# ML estimates (not calculations)

When MgIrGe4 (Cmcm) is calculated with ML-r²SCAN, the imaginary part of the interband dielectric function at 0.5 eV is 50.
We ran ML-r²SCAN on SrScOCu (P4mm) and found that its imaginary part of the interband dielectric function at 0.5 eV is 31.9.
When CaMg4Sn2IrPt7 (P4/mmm) is calculated with ML-r²SCAN, the imaginary part of the interband dielectric function at 0.5 eV is 74.
We ran ML-r²SCAN on Sr8Cu3Ga4N5 (Immm) and found that its imaginary part of the interband dielectric function at 0.5 eV is 4.42.
We ran ML-r²SCAN on PdAs4 (P4/nbm) and found that its imaginary part of the interband dielectric function at 0.5 eV is 56.
When Ti2AgGa (P4/mmm) is calculated with ML-r²SCAN, the imaginary part of the interband dielectric function at 0.5 eV is 42.9.
We ran ML-r²SCAN on LaRh6GeSn3 (P-6m2) and found that its imaginary part of the interband dielectric function at 0.5 eV is 45.4.
When BaLaHf3Al4Pt7 (R-3m) is calculated with ML-r²SCAN, the imaginary part of the interband dielectric function at 0.5 eV is 47.
We ran ML-r²SCAN on ScPd9Te2 (P4/mmm) and found that its imaginary part of the interband dielectric function at 0.5 eV is 60.
When Hf10Ga6N (P-31m) is calculated with ML-r²SCAN, the imaginary part of the interband dielectric function at 0.5 eV is 53.
We ran ML-r²SCAN+rVV10 on CaVZrSe3 (P21/m) and found that its imaginary part of the interband dielectric function at 0.5 eV is 9.8.
When Y8Pd2PtSe4S5 (R-3m) is calculated with ML-r²SCAN, the imaginary part of the interband dielectric function at 0.5 eV is 37.0.
When Zr3SnN (Cmcm) is calculated with ML-r²SCAN, the imaginary part of the interband dielectric function at 0.5 eV is 46.
When Hf2ZrSc3ZnRh12 (P42/mmc) is calculated with ML-r²SCAN, the imaginary part of the interband dielectric function at 0.5 eV is 74.
When Nb3CoSc3Ge2 (P-62m) is calculated with ML-r²SCAN, the imaginary part of the interband dielectric function at 0.5 eV is 49.
We ran ML-r²SCAN on Zr6CuGa2 (P-62m) and found that its imaginary part of the interband dielectric function at 0.5 eV is 54.
We ran ML-r²SCAN on Ni8Si2Ge (P-3m1) and found that its imaginary part of the interband dielectric function at 0.5 eV is 70.
When Mg4IrPtSi2 (P-6m2) is calculated with ML-r²SCAN, the imaginary part of the interband dielectric function at 0.5 eV is 10.1.
When Y2Mg4In19Ni12Rh2 (Pm) is calculated with ML-r²SCAN, the imaginary part of the interband dielectric function at 0.5 eV is 83.
We ran ML-r²SCAN on Pt9Zn2Ba (P21/c) and found that its imaginary part of the interband dielectric function at 0.5 eV is 94.
When Y2NiPt4Al3 (P-4m2) is calculated with ML-r²SCAN, the imaginary part of the interband dielectric function at 0.5 eV is 79.
When ScPr2Ga6 (P6/mmm) is calculated with ML-r²SCAN, the imaginary part of the interband dielectric function at 0.5 eV is 15.8.
We ran ML-r²SCAN on PdPtAgSb (F-43m) and found that its imaginary part of the interband dielectric function at 0.5 eV is 58.
When Ag5Ru2Au2 (P-1) is calculated with ML-r²SCAN, the imaginary part of the interband dielectric function at 0.5 eV is 90.